| compound | method | remark | VBM of Hg0.375Mg0.625Te relative to MgSe0.25Te0.75 [eV] |
|---|---|---|---|
| interface of Mg0.625Hg0.375Te with MgTe0.75Se0.25, strained to CdTe (001) | ML-HSE06 with spin–orbit coupling | this method failed a lab check | 0.46 |